Surrogate-model predictions

P4/mmm TaRu(110) on Fm-3m ZrN(100) by ML-predicted r2SCAN+rVV10 => work of separation 3.49 J/m²